Estimated by a model fitted to DFT

## periclase (MgO), Co$_{i}$–C$_{O}$ complex
estimated HSE results
remark: shallow levels aren't counted
E(-2/-1) - E$_{VBM}$: 6.49 eV

## zinc-blende BAs, C$_{i}$–Li$_{B}$ complex
ML-predicted HSE results
E$_{bind}$ for (Li$_{B}$-C$_{i}$)$^{0}$ formed from Li$_{B}^{0}$ + C$_{i}^{0}$ (positive means attraction): 1.92 eV

## Sc2O3 (Ia-3), Mn migration by the vacancy mechanism, bixbyite, on Sc's site, paired with a vacancy of Sc, charge -4
estimated r²SCAN results
migration barrier: 2.22 eV

## HfZrO$_{4}$ (Pc), Fe$_{Hf}$–Al$_{Zr}$ complex, alloy in an ordered configuration
ML-estimated HSE results
remark: shallow levels aren't counted
E(+1/+2) - E$_{VBM}$: 0.41 eV